crystal  symmetry  case  functional  remark  result
monolayer HfS2 on As(01-12)  -  -  ML-r²SCAN+rVV10  -  unrelaxed work of separation W_sep 0.3 J/m²
Zn2OS  R3m, no. 160  O-on-Zn antisite, growth conditions most conducive to defect formation  ML-r²SCAN with HSE06 band edges  further charges may be stable  E_form (EF at midgap) 3.6 eV
CuAu(101)/KTaO3(110) interface  -  -  ML-r²SCAN+rVV10  this method failed a lab check  interfacial work of separation 0.7 J/m²
VAg3Se2S2  C2, no. 5  Ag vacancy  ML-r²SCAN+rVV10 with HSE06 band edges  further charges may be stable  (−1/0) CTL above the VBM 0.1 eV
MgCsPBr6  P312, no. 149  -  ML-r²SCAN+rVV10  -  formation energy -1.1 eV/atom
amorphous La46Y21B20Ta13 oxide  -  -  ML-r²SCAN+rVV10  a learned potential made the glass  formation energy E_f -3.5 eV/atom
CdLi2SiTe4  Pc, no. 7  F in an interstitial position  an ML model of the study of a defect (r²SCAN, against HSE06's band edges)  further charges may be stable  formation energy of the defect with the Fermi level at mid-gap, under growth conditions that favour it 1.2 eV
SnKCsF6  C2/m, no. 12  -  ML-r2SCAN  -  effective mass (holes) 22 m_0
Ge/AlxGa1−xAs (x = 0.4375) heterojunction, coherently strained to (001)-oriented ZnSe  -  -  ML-HSE06 with spin–orbit coupling  this method failed a lab check  valence band lineup (Ge measured from Al0.4375Ga0.5625As) 0.9 eV
amorphous 50.8In2O3–33.3SnO2–15.8Ga2O3 (mol%)  -  -  ML-r2SCAN  a learned potential made the glass  dielectric constant κ (static) 15
Ge2TiO6  Pbcn, no. 60  -  ML-r²SCAN+U  -  G-modulus 133 GPa
PbZr0.25Ge0.75O3/LaAl0.75Y0.25O3 on SrTiO3(001)  -  -  an ML model of a dielectric-dependent hybrid with spin–orbit coupling  this method failed a lab check  valence band lineup (PbZr0.25Ge0.75O3 measured from LaAl0.75Y0.25O3) 0.8 eV
Cu4Pd3Zr2  C2/m, no. 12  (1 2 0) slab  ML-r2SCAN  -  E_ads of OOH (r2SCAN) 1.9 eV
MgK2H4  I4/mmm, no. 139  Sc substitutional on Mg  ML-r²SCAN with HSE06 band edges  further charges may be stable  (−1/0) CTL above the VBM 4.5 eV
amorphous 51.9TiO2–18.5Sc2O3–14.8Ta2O5–14.8Al2O3 (mol%)  -  -  ML-r²SCAN+rVV10  a learned potential made the glass  mass density (ρ) 4.9 g/cm^3
Hf3LaN5  Cmcm, no. 63  carriers: electrons  ML-HSE06 with spin-orbit coupling where it matters, over all directions  -  conduction-band effective mass 0.5 m_0